A fitted model's guesses for real and hypothetical materials

We ran ML-r2SCAN, against HSE06's band edges on Fe incorporated on the Cu sublattice in Cu2GeTeS2 (space group Imm2) and found that its defect's deepest level, from the nearer band edge is 0.32 eV.
We ran ML-r2SCAN, against HSE06's band edges on interstitial H in BeB2C2 (space group P-42_1m) and found that its defect's deepest level, from the nearer band edge is 0.37 eV.
We ran ML-r2SCAN, against HSE06's band edges on W incorporated on the Ta sublattice in Ta6Ca4O19 (space group I23) and found that its defect's deepest level, from the nearer band edge is 1.0 eV.
We ran ML-r2SCAN+rVV10, against HSE06's band edges on interstitial H in Bi2OS2 (space group P4/nmm) and found that its defect's deepest level, from the nearer band edge is 0.12 eV.